# Surrogate-model predictions for materials that may not exist

orthorhombic Si2CN4(100)/cubic Si(100) stack, fit 2 by ML-r2SCAN+rVV10 with HSE06 band edges -> valence offset (film less substrate) -2.43 eV
amorphous Si53Mg24La23 oxynitride with 36% N by ML-r2SCAN+rVV10 (remark: a learned potential made the glass) -> Young's modulus 113 GPa
amorphous Si72Al28 oxynitride with 28% N by ML-r2SCAN meta-GGA (remark: a learned potential made the glass) -> formation energy -2.35 eV/atom
amorphous Te86Sb11Sr3 by ML-r2SCAN+rVV10 (remark: a learned potential made the glass) -> formation energy 0.04 eV/atom
rhombohedral La42Y3Sc4Zn8 (space group R3) by ML-HSE06 hybrid DFT -> estimated band gap 0.00 eV
tetragonal BaSr4Au2O8 (space group I4/mmm), Li atom occupying a Sr lattice site by ML-HSE06 hybrid DFT (remark: further charges may be stable) -> transition level above valence band (0/-1) 0.38 eV
hexagonal Er3Zr3RuNi2 (space group P-62m) by ML-r2SCAN meta-GGA (remark: 4f levels left out) -> estimated band gap 0.00 eV
amorphous Ga48Fe28Sn24 oxide by ML-r2SCAN+rVV10 (remark: a learned potential made the glass) -> density 5.66 g/cm³
ZrC(100) contact to monolayer HfSe2 by ML-r2SCAN+rVV10 -> unrelaxed work of separation 0.69 J/m²
rhombohedral Ti2SiSn4Bi2O3 (space group R-3m), (10-14) surface plane by ML-RPBE -> adsorption energy of N by RPBE 0.14 eV
monoclinic NaScTi2O6 (space group C2/c) by ML-r2SCAN meta-GGA -> shear modulus 39.1 GPa
orthorhombic HfZrZn4 (space group Immm), neutral vacant Zn site, Zn-rich by ML-r2SCAN meta-GGA -> defect formation energy 1.86 eV